Estimates, from a fitted model

Columns: ML-estimated formation enthalpy [eV/atom]; ML-estimated highest zone-centre phonon frequency [cm⁻¹]; ML-estimated volume per atom [Å³]; ML-estimated modulus of rigidity [GPa]; ML-estimated thermal conductivity [W/mK]
Ba₀.₃₉₈₆Sn₀.₅₉₈Te, -0.95, 115, 36, 18, 0.78
IrAl₁₂, -0.23, 371, 16.6, 54, 40.4
AgBiO₂, -0.85, 576, 17.5, 20, 1.75
As₅La₃, -1.27, 224, 26, 36, 1.35
EuZrPSe5, -1.27, 428, 26, 17, 1.24
Ba2Cd6Bi5Sb6, -0.33, 148, 30, 18, 4.51
Al₄Ca, -0.23, 371, 21, 22, 35.6
O₃N (Pm-3m, cubic), 0.08, 1526, 13.1, 11, 7.1
GdP6 (Pm-3m), -0.53, 526, 20, 33, 3.38
vanadium dioxide fluoride (VO₂F), -2.50, 1007, 12.1, 30, 3.11
MnGe₂, -0.07, 258, 15.0, 60, 10.6
O₇Br₆, -0.06, 720, 21, 7.2, 1.93
Gd₅Mg₂₄, -0.08, 285, 25, 22, 18.4
SrCo₅, 0.05, 283, 14.9, 44, 18.0
Zr₂O₂C₂, -2.03, 1074, 11.7, 100, 16.3
Cd₂Ge (Fm-3m, cubic), 0.01, 138, 23, 25, 17.6
NaPF₄, -2.82, 813, 14.6, 8, 1.57
CaCd(ZrO₃)₂, -3.22, 706, 12.8, 75, 2.73
Yb₃O₂F₅, -4.08, 548, 12.6, 56, 3.20
CdTcCl6, -1.08, 374, 25, 9, 1.15
YAu₃, -0.66, 157, 19.3, 32, 37.2
tristrontium dinitride (Sr₃N₂), -0.70, 426, 23, 27, 2.41
magnesium chloride fluoride (MgClF) (P4/nmm, tetragonal), -3.04, 480, 16.1, 31, 5.6
NbSbTe₂O₈, -1.70, 882, 14.5, 40, 1.66